Machine-learning estimates, not calculations

ML-estimated r²SCAN+rVV10 run on film of P-6m2 WC(10-10) on Pm-3m YMg(100) finished: work of separation = 3.87 J/m²
ML-estimated r²SCAN+rVV10 run on film of Im-3m Ta(100) on Pnma Pt3Ge2(101) finished: work of separation = 4.44 J/m²
ML-estimated r²SCAN+rVV10 run on film of P2_13 PtAl(110) on I-42d CuAlTe2(110) (remark: this method failed a lab check: work of separation) finished: work of separation = 1.66 J/m²
ML-estimated r²SCAN+rVV10 run on film of P4/mmm TiAl(001) on P-3m1 PtTe2(0001) finished: work of separation = 2.41 J/m²
ML-estimated r²SCAN+rVV10 run on film of Fm-3m LaS(100) on Fd-3m LiZn(100) finished: work of separation = 1.2 J/m²
ML-estimated r²SCAN+rVV10 run on P6/mmm ScB2(11-20) on P42/mnm SnO2(100) (remark: this method failed a lab check: work of separation) finished: work of separation = 3.42 J/m²
ML-estimated r²SCAN+rVV10 run on ZrSi(111) covered by Al(111) (remark: this method has passed no lab check, and failed one on pairs that react) finished: work of separation = 2.21 J/m²
ML-estimated r²SCAN+rVV10 run on film of Pnma PdGe(111) on P-3m1 Sm2O2S(0001) (remark: this method failed a lab check: work of separation) finished: work of separation = 1.12 J/m²